Rough figures, taken from calculations and perturbed at random

4H-SiC, nearest-neighbor pair of germanium replacing a silicon atom and gallium at a silicon site by approximate HSE06 → complex binding energy with E_F at the conduction band's bottom 0.16 eV
polar orthorhombic HfO2, Sc_Hf substitutional defect directly beside a single O vacancy by approximate HSE06 → binding energy with pair and constituents neutral 3.53 eV
alpha-Al2O3, nearest-neighbor pair of an O vacancy and a vacancy on the Al site by approximate HSE06 (remark: the host may rearrange around v_Al–v_O(+2); v_Al can rearrange into a lower defect) → association energy for v_Al(0) + v_O(+2) → v_Al–v_O(+2) 2.13 eV
hexagonal La2O3 [P-3m1], Ge on La's site next to Y on La's site by approximate HSE06 → defect-pair binding energy for Ge_La(+1) + Y_La(0) → Ge_La–Y_La(+1) 0.08 eV
baddeleyite (ZrO2), Ti replacing a Zr atom next to the O vacancy by approximate HSE06 → fixed-charge binding energy (q = +1) 1.31 eV
Si [Fd-3m], In_Si bound to a nearest-neighbour Si vacancy [-1], diamond-cubic by approximate HSE06 (remark: In r2SCAN, at the lowest form, the triplet lies only +0.02 eV from the closed shell before it relaxes, and it has a path only in the smaller cell) → rate-limiting migration barrier (in all three dimensions) 1.92 eV
wurtzite GaN [P63mc], As on N's site next to B on Ga's site by approximate HSE06 (remark: As_N–B_Ga(+4) may not be converged) → binding energy with the Fermi level at the valence band's top 1.9 eV
MgO [Fm-3m], Ag in interstitial configuration, q = +1, rock-salt by approximate HSE06 → long-range migration barrier (in all three dimensions) 0.46 eV
zinc-blende ZnSe, Cu_Zn-V_Zn pair [-3] by approximate r2SCAN (remark: The guest and the vacancy have formal charges of one sign, so they may repel, and be kept together only by the definition) → kinetic barrier to long-range diffusion (in all three dimensions) 0.93 eV
zinc-blende CdTe, C in interstitial configuration, q = 0, unpaired electrons: 2 by approximate r2SCAN (remark: If the spin changes on the way, to 0 unpaired electrons, the barrier in r2SCAN could be as low as 0.78 eV; If the spin changes on the way, to 0 unpaired electrons, the barrier in HSE06 could be as low as 0.80 eV) → migration barrier (in all three dimensions) 1.25 eV
β-Ga2O3, Be on Ga's site next to Ti on Ga's site by approximate HSE06 → transition level for +1/0 relative to the VBM 0.48 eV
germanium, Si_Ge substitutional defect adjacent to one Li atom in an interstitial position by approximate HSE06 → binding energy for all-neutral constituents -0.4 eV
diamond, 1NN complex of substitutional Mg on the C site with substitutional O on the C site by approximate HSE06 → complex binding energy for total charge -1 5.36 eV
quartz-type GeO2, N at an O site paired with substitutional Y on the Ge sublattice by approximate HSE06 (remark: N_O–Y_Ge can rearrange into a lower defect; the host may rearrange around N_O–Y_Ge(+1); the host may rearrange around N_O–Y_Ge(+2)) → ε(+2/+1) referenced to the valence band edge 2.02 eV
α-quartz SiO2, interstitial K atoms [+1] by approximate HSE06 → energy barrier for diffusion (excluding formation) (along [0 0 1]) 0.38 eV
BN [P63/mmc], Al interstitial in charge state +1, hexagonal by approximate r2SCAN → kinetic barrier to long-range diffusion (within the (0 0 1) plane) 0.13 eV